About these data: all values are estimated by a machine-learned model of the named method and are neither calculated nor measured. Some random noise has been added.

Estimated HSE06 puts the association energy (energy released on pairing, with all species neutral) for the nearest-neighbour configuration of the Ti interstitial and substitutional Ru on the Sr site in tetragonal SrTiO3 at 4.7 eV.
In estimated HSE06, the pair dissociation energy (energy needed to split the neutral pair into isolated neutral defects) associated with the Ta_i defect immediately neighbouring one Ta atom in an interstitial position in InGaZnO4 (P2/m) is -0.52 eV.
What does estimated HSE06 give for the neutral-state binding energy of Mo occupying one In site in the first coordination shell of the Co interstitial in bixbyite In2O3? about 0.1 eV.
Estimated HSE06 puts the binding energy (drop in energy from two distant neutral defects to one neutral pair) for In at a site normally held by Zn with a single Br atom replacing S as its nearest neighbour in zinc-blende ZnS at 0.8 eV.
The estimated HSE06 number for the neutral-pair binding energy (positive when the pair is more stable than its separate neutral parts) of an extra Li atom between lattice sites immediately neighbouring Hf on the In sublattice in crystalline InGaZnO4, with Ga and Zn ordered in rows is 0.0 eV.
Question: For Hf occupying one Si site directly beside an interstitial Mn atom in ZrSiO4 (I41/amd), what is the binding energy (separated minus paired, all defects neutral) in estimated HSE06? Answer: 0.9 eV.
If you need the defect binding energy (pair and separate parts all uncharged, positive means bound) for one Mo atom in an interstitial position immediately neighbouring one B atom in an interstitial position in ZrSiO4, estimated HSE06 gives 1.68 eV.
The defect-defect binding energy that estimated HSE06 assigns to Re substituting for Ga with Li at an interstitial site as its nearest neighbour in zinc-blende GaAs (remark: all defects neutral) is 0.5 eV.
The predicted defect-pair binding energy (all species neutral, positive for attraction) for one H atom in place of a host C atom directly beside one Pd atom in place of a host Si atom in SiC (P63mc), using estimated HSE06, is 3.8 eV.
Applied to the nearest-neighbour pair of the Sb_O substitutional defect and one Ag atom in an interstitial position in rutile TiO2, estimated HSE06 gives the pair dissociation energy (energy needed to split the neutral pair into isolated neutral defects) as 2.0 eV.
For reference, the estimated HSE06 pair binding energy for one Te atom in place of a host O atom paired with an extra H atom between lattice sites at nearest-neighbour distance in α-Al2O3 (remark: all defects neutral) is 0.0 eV.
Result for the nearest-neighbour configuration of an extra Ti atom between lattice sites and the Zn interstitial in AlAs (F-43m), estimated HSE06 level, pair binding energy (neutral charge states, negative if unbound): 1.2 eV.
Based on estimated HSE06, the binding energy (separated minus paired, all defects neutral) for Be on the Al sublattice and the As_O substitutional defect in adjacent positions in the Al2O3 (C2/m) lattice is estimated at 1.9 eV.
In estimated HSE06, the defect binding energy (pair and separate parts all uncharged, positive means bound) associated with a complex of Mn occupying one Zn site and the Co_Zn substitutional defect at nearest-neighbour separation in wurtzite ZnO is 1.6 eV.
Result for C occupying one B site immediately neighbouring P on the N sublattice in cubic BN, estimated HSE06 level, neutral-pair binding energy (positive when the pair is more stable than its separate neutral parts): about 1.8 eV.
With estimated HSE06, the pairwise binding energy for interstitial W and Sr substituting for B on neighbouring sites in cubic BN (remark: all defects neutral) is 5.71 eV.
The estimated HSE06 number for the neutral binding energy (referenced to the two isolated neutral defects, positive if pairing is favoured) of zircon, ZrSiO4 with Al occupying one Si site sitting right next to the Ag-on-Si substitution is 0.23 eV.
The estimated HSE06 functional places the neutral-pair binding energy for an interstitial Li atom and the Fe_i defect side by side in SiC (P63mc) at 1.2 eV.
